Approximate values: calculated results with some random noise added.

Question: For Be in place of Ge or Si at the interface of Si0.5Ge0.5 on Ge(001) (0.78×10¹⁴ per cm²) (remark: the alloy is an ordered stand-in), what is the impurity segregation energy (interface minus bulk Si0.5Ge0.5) in approximate DFT (r2SCAN)? Answer: -0.36 eV.
Within approximate hybrid DFT (HSE06), the metastable (-1/-2) defect level below the bottom of the conduction band for a defect pair of carbon on the aluminum site and hafnium on the aluminum site in alpha-aluminum(III) oxide (R-3c, no. 167) (remark: C_Al–Hf_Al(-2) has rearranged away from the named sites) comes to 2.0 eV.
As for a defect pair of sulfur on the nitrogen site and tin on the gallium site in gallium mononitride, the binding energy of the complex for S_N^{+1} + Sn_Ga^{+1} ⇌ (S_N–Sn_Ga)^{+2} (energy released on pairing) with approximate DFT (r2SCAN) comes out at -0.93 eV.
[approximate DFT (r2SCAN)] The E_b(sol–vac) (attraction positive) for vacancy-assisted diffusion of substitutional manganese on gold sites in gold is about 0.10 eV.
